Surrogate-model predictions

crystal	functional	remark	work of separation W_sep [J m⁻²]
I4/mmm NbGa3(112) on Pm-3m MgPd(110)	ML-predicted r²SCAN+rVV10	-	2.6
Al (100) [Fm-3m] on top of Co2MnSi (211) [Fm-3m]	ML-predicted r²SCAN+rVV10	-	3.5
ScPt (110) [Pm-3m] on top of ScPd3 (100) [Pm-3m]	ML-predicted r²SCAN+rVV10	-	3.3
Li (110) [Im-3m] on top of PtTe (0001) [R-3m]	ML-predicted r²SCAN+rVV10	-	1.5
V (110) coating on OsO2 (101)	ML-predicted r²SCAN+rVV10	this method has passed no lab check, and failed one on pairs that react	5.8
LuTaO4 (010) [P2/c] on top of TlBiTe2 (0001) [R-3m]	ML-predicted r²SCAN+rVV10	-	0.3
HoHg (100) [Pm-3m] on top of AgBr (100) [Fm-3m]	ML-predicted r²SCAN+rVV10	this method failed a lab check: work of separation	2.2
Pb (001) coating on Mo2B (101)	ML-predicted r²SCAN+rVV10	this method has passed no lab check, and failed one on pairs that react	2.2
Zr5Ge3 (10-10) [P63/mcm] on top of InPO4 (001) [Cmcm]	ML-predicted r²SCAN+rVV10	this method failed a lab check: work of separation	3.1
Os (10-11) [P63/mmc] on top of Ta2N (0001) [P-31m]	ML-predicted r²SCAN+rVV10	-	7.3
Pt2Si (101) [I4/mmm] on top of Tm (0001) [P63/mmc]	ML-predicted r²SCAN+rVV10	-	4.1
Ti3Al (0001) [P63/mmc] on top of CaSe (100) [Fm-3m]	ML-predicted r²SCAN+rVV10	this method failed a lab check: work of separation	1.2
Pnma IrGe(101) on Pmmn CuTe(001)	ML-predicted r²SCAN+rVV10	-	0.7
WC (11-20) [P-6m2] on top of Ba3V2O8 (0001) [R-3m]	ML-predicted r²SCAN+rVV10	this method failed a lab check: work of separation	1.5
PtGe2 (110) [Pnnm] on top of Mo3B2 (201) [P4/mbm]	ML-predicted r²SCAN+rVV10	-	2.9
Fm-3m Al(100) on Pnnm CuSe2(010)	ML-predicted r²SCAN+rVV10	-	1.4